Co7Ir (space group No. 187) by ML-r²SCAN → Drude plasma frequency 5.20 eV
Mg15Ga (space group No. 187) by ML-r²SCAN → Drude plasma frequency 5.73 eV
ZrCr6Pd6Pt2 (space group C2/c) by ML-r²SCAN → Drude plasma frequency 2.14 eV
Nb6AlFeCo4W (space group No. 156) by ML-r²SCAN → Drude plasma frequency calculated with r2SCAN 2.06 eV